Surrogate-model predictions

Al (space group Fm-3m), O migration by the interstitial mechanism, fcc by ML-predicted r2SCAN → migration barrier 0.94 eV
ZnO (space group P6_3mc), zinc-vacancy-assisted migration of zinc-site germanium, wurtzite, doubly negative by ML-estimated HSE06 → migration barrier 1.45 eV
Y2O3 (space group Ia-3), Na_{i} diffusion, bixbyite, singly positive by surrogate HSE06 → migration barrier 1.4 eV
SnO (space group P4/nmm), W_{i} diffusion, tetragonal, doubly positive by ML-r2SCAN → migration barrier 1.2 eV
AlAs (space group F-43m), aluminum-vacancy-assisted migration of aluminum-site boron, zinc-blende, triply negative by surrogate r2SCAN → migration barrier 2.25 eV
ZnSe (space group F-43m), selenium-vacancy-assisted migration of selenium-site tellurium, zinc-blende, singly positive by ML-predicted HSE06 → migration barrier 2.16 eV
ZrSiO4 (space group I4_1/amd), Br_{i} diffusion, zircon-type, singly negative by ML-predicted HSE06 → migration barrier 0.14 eV
CaF2 (space group Fm-3m), calcium-vacancy-assisted migration of calcium-site tantalum, fluorite-type, singly negative by estimated r2SCAN → migration barrier 2.64 eV